Estimates from a network trained on simulations for real and hypothetical materials (not calculations)

With ML-r2SCAN, we obtain for the (11-20) Cd$_{4}$Zn$_{3}$Te$_{6}$Cl$_{2}$ surface [P3m1, No. 156] an ionization energy of 5.7 eV.
Calculations on the (0001) SnScSe$_{3}$ surface [P-31m, No. 162] with ML-r²SCAN+rVV10 yield an ionization energy of 5.9 eV.
Calculations on the (021) Al$_{5}$Ga$_{2}$RbO$_{2}$N$_{6}$ surface [Cmc2$_{1}$, No. 36] with ML-r2SCAN yield an ionization energy of 4.1 eV.
Calculations on the (211) AlCuGeSe$_{4}$ surface [I-4, No. 82] with ML-r²SCAN+rVV10 yield an ionization energy of 5.6 eV.
With ML-r2SCAN, we obtain for the (101) surface of RaBaCdRhO6 [I4cm] an ionization energy of 4.5 eV.
Calculations on the (001) PuLa$_{2}$Cs$_{4}$BrO$_{12}$ surface [P2$_{1}$/m, No. 11] with ML-r2SCAN yield an ionization energy of 4.2 eV.
With ML-r2SCAN, we obtain for the (100) surface of BaRaSn2Se3S [P21] an ionization energy of 5.0 eV.
With ML-r2SCAN, we obtain for the (101) ZnScO$_{2}$Br surface [Pnma, No. 62] an ionization energy of 6.7 eV.
With ML-r2SCAN, we obtain for the (001) ZnAgBSe$_{3}$ surface [I-42d, No. 122] an ionization energy of 5.5 eV.
With ML-r2SCAN, we obtain for the (0001) LuLiTe$_{2}$ surface [P-3m1, No. 164] an ionization energy of 3.7 eV.
Calculations on the (010) BeLi$_{2}$GeO$_{4}$ surface [Pc, No. 7] with ML-r2SCAN yield an ionization energy of 6.7 eV.
With ML-r2SCAN, we obtain for the (110) beta-BaO$_{2}$H$_{2}$ surface an ionization energy of 4.7 eV.
Calculations on the (110) Cu$_{3}$Er$_{3}$Sb$_{4}$ surface [I-43d, No. 220] with ML-r²SCAN+rVV10 (remark: 4f levels left out) yield an ionization energy of 4.5 eV.
With ML-r²SCAN+rVV10, we obtain for the (100) Gd$_{2}$CaPo$_{4}$ surface [P2/m, No. 10] an ionization energy of 4.9 eV.
With ML-r2SCAN, we obtain for the (110) surface of CdMgO2 [Pmn21] an ionization energy of 5.7 eV.
Calculations on the (30-1) CdAg$_{2}$GeTe$_{2}$S$_{2}$ surface [C2, No. 5] with ML-r²SCAN+rVV10 yield an ionization energy of 5.5 eV.
Calculations on the (010) Sn$_{3}$Se$_{4}$ surface [Pbam, No. 55] with ML-r2SCAN yield an ionization energy of 5.1 eV.
Calculations on the (011) surface of Li3AlCu6Bi2O12 [P21/m] with ML-r2SCAN yield an ionization energy of 4.6 eV.
With ML-r²SCAN+D4, we obtain for the (01-12) Ge$_{2}$P$_{2}$S$_{5}$ surface [P-3m1, No. 164] an ionization energy of 5.2 eV.
With ML-r²SCAN+rVV10, we obtain for the (101) surface of Bi4SeS5 [P21/m] an ionization energy of 5.8 eV.
With ML-r2SCAN, we obtain for the (100) surface of K2MnSi5S12 [P4/mbm] an ionization energy of 5.2 eV.
With ML-r2SCAN, we obtain for the (110) VNa$_{7}$O$_{6}$ surface [P2$_{1}$3, No. 198] an ionization energy of 3.3 eV.
Calculations on the (010) surface of NiIn2GeO6 [Pna21] with ML-r2SCAN yield an ionization energy of 6.3 eV.
With ML-r²SCAN+rVV10, we obtain for the (101) PtRa$_{2}$H$_{6}$ surface [P4$_{2}$/nmc, No. 137] an ionization energy of 4.5 eV.
With ML-r²SCAN+rVV10, we obtain for the (0001) W$_{2}$CaRb$_{4}$O$_{6}$F$_{6}$ surface [R-3m, No. 166] an ionization energy of 6.1 eV.
Calculations on the (011) Al$_{3}$Ga$_{28}$LaO$_{48}$ surface [P1, No. 1] with ML-r2SCAN yield an ionization energy of 7.1 eV.
Calculations on the (100) Ta$_{2}$NdCaO$_{3}$N$_{3}$ surface [Pm, No. 6] with ML-r2SCAN (remark: 4f levels left out) yield an ionization energy of 4.0 eV.
With ML-r²SCAN+rVV10, we obtain for the (001) surface of HoBrCl2 [C2/m] (remark: 4f levels left out) an ionization energy of 8.1 eV.
With ML-r²SCAN+rVV10, we obtain for the (101) surface of Cs2MgTiSe4 [C2/c] an ionization energy of 4.6 eV.
With ML-r²SCAN+rVV10, we obtain for the (110) TiPdSrBaO$_{6}$ surface [F-43m, No. 216] an ionization energy of 6.2 eV.
With ML-r2SCAN, we obtain for the (30-2) surface of PdIn7As8S32 [C2] an ionization energy of 5.9 eV.
With ML-r²SCAN+rVV10, we obtain for the (121) surface of HoScO3 [Pnma] (remark: 4f levels left out) an ionization energy of 6.4 eV.